Estimated by a model fitted to DFT

Formula  Space group  System  Functional  Remark  (0/1-) charge transition level above the VBM [eV]
diamond cubic Si  Fd-3m  Pt on Si's site next to interstitial Co  ML-estimated HSE06 hybrid DFT  shallow levels aren't counted  0.86